Output of a DFT surrogate (not calculations)

- Y12VO20 (#23): ML-r²SCAN+U shifted to the HSE06 gap predicted onset above band gap 1.16 eV
- CsCrGeS4 (P-31m): ML-r²SCAN shifted to the HSE06 gap predicted onset above band gap 0.27 eV
- W2V2O7 (#1): ML-r²SCAN+U shifted to the HSE06 gap predicted onset above band gap 0.10 eV
- La2CdSe4 (#62): ML-r²SCAN+rVV10 shifted to the HSE06 gap predicted onset above band gap 0.18 eV
- Cs4La3CeSe8 (#166): ML-r²SCAN+rVV10 shifted to the HSE06 gap predicted onset above band gap 0.95 eV
- HfGeSbO6 (P42nm): ML-r²SCAN+U shifted to the HSE06 gap predicted onset above band gap 0.31 eV
- C16H22B2 (#2): ML-r²SCAN+rVV10 shifted to the HSE06 gap predicted onset above band gap 0.08 eV
- Sr18Hf3Cu9N19 (#105): ML-r²SCAN shifted to the HSE06 gap predicted onset above band gap 0.25 eV
- Rb2AgCuCl6 (#225): ML-r²SCAN shifted to the HSE06 gap predicted onset above band gap 0.16 eV
- Ba4Al6WO16 (#119): ML-r²SCAN shifted to the HSE06 gap with spin–orbit coupling predicted onset above band gap 0.53 eV
- ZnInAlF6 (Imma): ML-r²SCAN shifted to the HSE06 gap predicted onset above band gap 0.09 eV
- MnGaAs2S4O4 (#12): ML-r²SCAN+U shifted to the HSE06 gap predicted onset above band gap 0.12 eV
- Tl2BiSb3O7 (#2): ML-r²SCAN+rVV10 shifted to the HSE06 gap predicted onset above band gap 0.22 eV
- Cs2KNaGe4Sb4 (#2): ML-r²SCAN+rVV10 shifted to the HSE06 gap predicted onset above band gap 0.16 eV
- C9H8N2Se5 (P-1): ML-r²SCAN+rVV10 shifted to the HSE06 gap predicted onset above band gap 0.08 eV
- Ba3In2B2P2S14 (#164): ML-r²SCAN+rVV10 shifted to the HSE06 gap predicted onset above band gap 0.50 eV
- KFe3Se3 (#176): ML-r²SCAN shifted to the HSE06 gap predicted onset above band gap 0.04 eV
- SrZr2O5 (C2): ML-r²SCAN shifted to the HSE06 gap predicted onset above band gap 0.59 eV
- VMoO5F (P1): ML-r²SCAN shifted to the HSE06 gap with spin–orbit coupling predicted onset above band gap 0.23 eV
- MnPdF4 (#148): ML-r²SCAN+U shifted to the HSE06 gap predicted onset above band gap 0.08 eV
- KSiF5 (P-1): ML-r²SCAN shifted to the HSE06 gap predicted onset above band gap 0.61 eV
- GaPoI (Pnnm): ML-r²SCAN shifted to the HSE06 gap with spin–orbit coupling predicted onset above band gap 0.07 eV
- Ba3CaPa2O9 (C2): ML-r²SCAN shifted to the HSE06 gap with spin–orbit coupling predicted onset above band gap 0.40 eV
- C11H12Cl4CuN2 (#15): ML-r²SCAN+rVV10 shifted to the HSE06 gap predicted onset above band gap 0.09 eV